Estimates from a network trained on simulations for materials that may not exist (not simulated directly):

With ML-r2SCAN+rVV10, we obtain for the (101) surface of BaRhCo in Pnma a workfunction of 2.08 eV. Calculations on the (11-20) surface of Sc3Zn2Ge2Ir6C in P3m1, trigonal with ML-DFT (r2SCAN) yield a workfunction of 4.29 eV.